Properties predicted by machine learning for materials that may not exist (not calculations).

[ML-r2SCAN] SrTi₄O₉ (space group C2/m): C11 = 203 GPa